Surrogate-model predictions

Compound & Space group & System & Functional & Remark & Result \\
\hline
zircon (ZrSiO4) & - & Cu on Si's site next to Sc on Si's site & ML-estimated HSE06 & shallow levels aren't counted & distance of the -2/-3 level below the conduction band 3.81 eV \\
α-Al2O3 & R-3c & nearest-neighbour configuration of one As atom in place of a host Al atom and one Sn atom in place of a host Al atom & ML-HSE06 & shallow levels aren't counted & position of the +1/-1 level above the VBM 5.43 eV \\
diamond & - & cobalt interstitial next to an oxygen interstitial & estimated HSE06 & shallow levels aren't counted & ε(+1/-1) measured down from the conduction band edge 2.37 eV \\
4H-SiC & - & nearest-neighbour configuration of a single B atom replacing Si and a single Mg atom replacing Si & ML-HSE06 & - & binding energy (positive if they attract) (B_Si(-1) + Mg_Si(0) → B_Si–Mg_Si(-1)) 0.49 eV \\
rutile GeO2 & - & nearest-neighbour configuration of the S-on-O substitution and N occupying one O site & ML-predicted HSE06 & - & association energy for N_O(-1) + S_O(0) → N_O–S_O(-1) 0.09 eV \\
bixbyite In2O3 & Ia-3 & nearest-neighbor pair of a Be atom at an interstitial site and a vacant In site & estimated HSE06 & - & binding energy of the 0 complex 3.72 eV \\
monoclinic HfO2 & P21/c & N on O's site next to N on O's site & ML-estimated HSE06 & - & binding energy associated with N_O(-1) + N_O(-1) → N_O–N_O(-2) -0.29 eV \\
Nb & - & interstitial N atoms, bcc & estimated r2SCAN & - & migration barrier 1.36 eV \\
2H-WSe2 & P63/mmc & Li_W substitutional defect as a nearest neighbour of Sn at a site normally held by W & ML-estimated HSE06 & shallow levels aren't counted & (-2/-3) level measured from the valence band maximum 1.09 eV \\
wurtzite GaN & - & germanium at a gallium site next to yttrium in place of one gallium atom & ML-HSE06 & - & Fermi-level-dependent binding energy at the valence band's top 0.06 eV \\
crystalline InGaZnO4, with Ga and Zn ordered in rows & - & 1NN complex of Co at an interstitial site with the Nb_In substitutional defect & ML-HSE06 & - & association energy for Nb_In(+2) + Co_i(+1) + e⁻ → Nb_In–Co_i(+2) -0.59 eV \\
wurtzite AlN & - & Fe on the Al sublattice in the first coordination shell of the Y-on-Al substitution & surrogate HSE06 & - & binding energy (positive if they attract) (Fermi level at the valence band's top) 0.12 eV \\
diamond cubic Si & Fd-3m & F interstitial paired with a single Pd atom replacing Si at nearest-neighbour distance & surrogate HSE06 & shallow levels aren't counted & (0/-1) level measured from the valence band maximum 0.87 eV \\
bulk 2H-WS2 & - & V_S defect immediately neighbouring substitutional F on the S site & ML-estimated HSE06 & shallow levels aren't counted & transition level above valence band (0/-1) 1.08 eV \\
ZrN & Fm-3m & diffusing B interstitials, rock-salt & ML-r2SCAN & - & kinetic barrier to long-range diffusion 1.97 eV \\
bixbyite Sc2O3 & - & substitutional Sn on the Sc site next to C substituting for O & surrogate HSE06 & - & charge-neutral pair binding energy 2.98 eV \\
rhombohedral LaAlO3 & R-3c & F in place of one O atom paired with substitutional Sn on the La sublattice & ML-predicted HSE06 & - & binding energy (attraction positive) for F_O(+1) + Sn_La(-1) → F_O–Sn_La(0) 0.33 eV \\
zinc-blende SiGe & F-43m & first-neighbour pair formed by the Fe_i defect and Ga on the Si sublattice, an ordered alloy & estimated HSE06 & shallow levels aren't counted & energy of the 0/-1 transition above the valence band top 0.87 eV \\
alpha-quartz SiO2 & P3221 & Y on the Si sublattice as a nearest neighbour of a single Be atom replacing Si & ML-HSE06 & shallow levels aren't counted & ε(+1/0) − E_V 1.07 eV \\
hexagonal La2O3 & - & 1NN complex of Sb at a site normally held by La with Si substituting for O & estimated HSE06 & - & Fermi-level-dependent binding energy at mid-gap 1.52 eV \\
wurtzite ZnO & P63mc & single Si atom replacing O and a single Cl interstitial side by side & surrogate HSE06 & - & energy released by the reaction Si_O(+4) + Cl_i(+1) → Si_O–Cl_i(+5) -0.68 eV \\
CaF2 & Fm-3m & one Ni atom in an interstitial position paired with an extra H atom between lattice sites at nearest-neighbour distance & ML-HSE06 & - & pair binding energy (H_i(-1) + Ni_i(0) → H_i–Ni_i(-1)) 0.42 eV \\
bulk 2H-MoS2 & - & Ag_Mo-P_Mo pair & ML-estimated HSE06 & - & charge-neutral pair binding energy 0.66 eV \\
orthorhombic Si2N2O & - & Mn in interstitial configuration in the +3 charge state & ML-r2SCAN & - & migration barrier 0.65 eV \\
beta-Si$_{3}$N$_{4}$ & - & P replacing Si paired with the vanadium interstitial & ML-HSE06 & shallow levels aren't counted & transition level above valence band (+3/+2) 1.4 eV \\
zinc-blende CdTe & F-43m & substitutional aluminum on the cadmium sublattice paired with a Ba_Cd substitution & estimated HSE06 & - & fixed-charge binding energy (q = +1) 0.19 eV \\
cubic Y2O3 & Ia-3 & V_Y vacancy paired with a Fe_i interstitial & estimated HSE06 & - & binding energy for v_Y(-3) + Fe_i(+1) → v_Y–Fe_i(-2) 2.19 eV \\
germanium & - & vacancy-assisted Ga on Ge sites (with V_Ge) carrying total charge 0 & ML-predicted HSE06 & - & migration barrier 0.93 eV \\
cubic BN & - & substitutional zirconium on the boron sublattice beside titanium substituting for boron & ML-estimated HSE06 & shallow levels aren't counted & +1/0 level relative to the VBM 3.88 eV \\
cubic ZnTe & - & substitutional tin on the zinc sublattice next to a nitrogen atom at an interstitial site & surrogate HSE06 & - & energy released by the reaction Sn_Zn(+2) + N_i(-1) → Sn_Zn–N_i(+1) 1.04 eV \\
rock-salt MgO & - & +1 state of Bi on interstitial sites & ML-estimated r2SCAN & - & migration energy 1.04 eV \\
GaP & F-43m & Cd migration by the vacancy mechanism, zinc-blende, on Ga's site, paired with a vacancy of Ga, charge -4 & surrogate r2SCAN & - & migration barrier 2.09 eV \\